Values estimated by a neural network (not calculations).

Formula, Symmetry, System, Method, Remark, Result
ScNb4Te3, Pmmn, -, ML-r²SCAN+rVV10, -, ωp 2.76 eV
Be2SnSiAs4, "I-4, #82", Y-for-Sn substitution (Y_Sn), "an ML model of the study of a defect (r²SCAN, against HSE06's band edges)", further charges may be stable, E_f(defect) at EF = (EV + EC)/2 for the most favorable chemical potentials 2.16 eV
TiF4, "P6_3/m, #176", -, ML-r²SCAN+U and HSE06, -, total (electronic + ionic) dielectric constant 6.46
La10HfSb8, C2/m, -, ML-r²SCAN+rVV10, -, E_f -1.24 eV atom⁻¹
"amorphous In2O3-SiO2-P2O5 (37.4 mol% In2O3 and 6.5 mol% P2O5, balance SiO2)", -, -, ML-r²SCAN+rVV10, a learned potential made the glass, Young's modulus 81 GPa
PdAg8, "I4/mmm, #139", "palladium–silver anti-site defect pair, charge: 0", ML-r2SCAN, -, energy required to interchange two atoms on nearby lattice sites 0.09 eV
CaAg2WS4(132) surface, "Imm2, #44", -, ML-r2SCAN, -, surface energy per unit area 0.28 J/m²
Y12Mg3Ti3N8, Cm, -, ML-r2SCAN, -, bulk modulus B 86 GPa